These calculated values have been blurred a little, so none is exact

α-Al2O3, La on Al's site next to interstitial H / approximate HSE06 / transition level above valence band (+1/-1): 6.02 eV
polar orthorhombic hafnium(IV) oxide (Pca2_1), vanadium interstitial migration, q = +5 / approximate HSE06 / migration barrier (along [0 0 1]): 1.99 eV